According to ML-r²SCAN, HgRuF6 in R-3 (at 300 K) has a median speed (heat carriers) of 1.88 km/s.